Values estimated by a neural network for real and hypothetical materials (not simulated directly)

Compound	Symmetry	Case	Method	Remark	Result
intermetallic WSn2	P43212, No. 96	-	ML-DFT-r2SCAN	-	resistivity ρ at 300 K 79 μΩ·cm
In4SbS3	Pmmm, No. 47	-	ML-r2SCAN+rVV10	-	plasma frequency ω_p 5.04 eV
PdReC2 (palladium rhenium carbide)	P63/mmc, No. 194	(10-12) surface	ML-DFT-r2SCAN	-	WF 5.10 eV
BiMgO4 (bismuth magnesium oxide)	P2/c, No. 13	T = 300 K	ML-DFT-r2SCAN	-	isotope-pure lattice thermal conductivity (LTC) 7.8 W/m·K
bilayer YCuSb2Se6	-	-	ML-r2SCAN+rVV10	this method failed a lab check	work of separation W_sep 0.323 J/m²
Fm-3m BaF2(111) on F-43m InP(111)B	-	-	ML-r2SCAN+rVV10 with HSE06 band edges	-	VBO (BaF2 relative to InP) -4.74 eV
KAg2MoF8 (potassium silver molybdenum fluoride)	P63/mmc, No. 194	-	ML-r2SCAN+U	-	estimated band gap 0.00 eV
intermetallic BaSc4 (112)	I4/mmm, No. 139	-	ML-RPBE	-	E_ad of H using RPBE -0.87 eV
Zn0.5625Cd0.4375Se/Al0.9375Ga0.0625As0.0625Sb0.9375 heterostructure, (110) orientation, at the in-plane lattice constant of InP	-	-	ML-HSE06 + SOC	this method failed a lab check	VBO (Zn0.5625Cd0.4375Se relative to Al0.9375Ga0.0625As0.0625Sb0.9375) -1.50 eV
Y4PdS2 (yttrium palladium sulfide)	Cmcm, No. 63	-	ML-DFT-r2SCAN	-	formation energy per atom -1.58 eV atom⁻¹
gadolinium pyrosilicate	P21/c, No. 14	interstitial gadolinium (Gd_i) diffusion, ion charge: 3, path: the easiest	ML-r2SCAN on a learned potential's paths	-	diffusion energy barrier 1.66 eV
MgZn4O5 (magnesium zinc oxide)	P3m1, No. 156	hydrogen in an interstitial position (H_i)	ML-r2SCAN with HSE06 band edges	further charges may be stable	(+1/0) defect level above the top of the valence band 2.68 eV
Pd alloyed with Br (T = 600 K)	-	-	ML-DFT-r2SCAN	-	GB segregation free energy -0.77 eV
CoRuAs6	C2/m	-	ML-DFT-r2SCAN	-	shear modulus 79 GPa
tetragonal MoO2 (101)/cubic SnTe (100) stack	-	-	ML-r2SCAN+rVV10 with HSE06 band edges	this method failed a lab check	electron Schottky barrier 0.18 eV
Y2Nb2N3 (yttrium niobium nitride)	C2/m, No. 12	(31-1) surface	an ML model of the study of adsorption in HSE06 (starting from r2SCAN's structures)	-	ΔE_C* (HSE06) 1.33 eV